A machine-learned model estimated all of the following values to approximate the stated functional; they are not calculations or measurements. Some random noise has been added.

What does estimated r2SCAN give for the best-site segregation energy of an extra Sc atom between lattice sites at the interface that Ge(001) forms with FeGe (remark: an idealized interface)? -2.53 eV.
System: a single vanadium interstitial at the interface of Si(110) with an overlayer of IrGa (relaxed from COD 1523837) (remark: an idealized interface); functional: estimated r2SCAN; interface segregation energy: -1.6 eV.
Turning to Ga substituting for Si at the SiGe3(001) face beneath a layer of amorphous Al0.7Ca0.3O1.35 (remark: an idealized interface; a learned potential made the glass), the estimated r2SCAN segregation energy (dopant energy at the best interface site minus that inside the semiconductor) amounts to 0.1 eV.
If estimated r2SCAN is used for an extra Mn atom between lattice sites located at the SiGe(001)/ZrGe2 boundary (remark: an idealized interface), the resulting dopant segregation energy (positive if the dopant prefers the semiconductor interior to every interface site) is -2.22 eV.
In this work, the segregation energy for a single P atom replacing Si at the junction of Co and SiGe(110) (remark: an idealized interface) at the estimated r2SCAN level is -1.29 eV.
Estimated r2SCAN puts the segregation energy per dopant atom for the LaGe/Si(111) interface with an extra N atom between lattice sites (remark: an idealized interface) at about -2.62 eV.
For reference, the estimated r2SCAN segregation energy per dopant atom for the Cu_i defect at the plane of contact between PtIn2 and Si(001) (remark: an idealized interface) is -1.3 eV.
Using estimated r2SCAN, we find that the segregation energy for Ga on the Si sublattice at the boundary between Si(110) and a film of Mo (remark: an idealized interface) is -0.9 eV.
